To the reader: each result here is what a machine-learned model estimates the named functional would give, not a calculation or measurement. Some random noise has been added.

The ML-HSE06 functional places the E_bind (energy released on pairing) for neutral pair from neutral constituents for the Ta_Ge-Mo_i complex in diamond-cubic germanium at about 1.8 eV.
In ML-HSE06, the interstitial trapping energy (energy before capture minus energy after, neutral charge states throughout) associated with the Au interstitial attached to a vacancy decorated with three As on adjacent substitutional sites in diamond-cubic germanium (No. 227) is 3.7 eV.
For a system consisting of the Re(0001)/NbN(001) (rock salt structure) interface after the addition of 3/4 ML of H (remark: not checked against measurements), the ML-r²SCAN relaxed adhesion energy (work per area to split the interface, minimized over which surface keeps the impurity) is 0.9 J m-2.
The pair binding energy (> 0 is attractive) for neutral pair from neutral constituents for a Fe interstitial paired with Sr at a substitutional site in Ge, according to ML-HSE06, is 1.9 eV.
According to ML-r2SCAN+rVV10, the interfacial work of separation for Pd(001) on B-terminated Mo2B(001) (CuAl2 structure) with S at a dose of 1.3e15 cm^-2 trapped beneath the film (remark: this method has passed no lab check, and failed one on pairs that react) equals 2.2 J m-2.
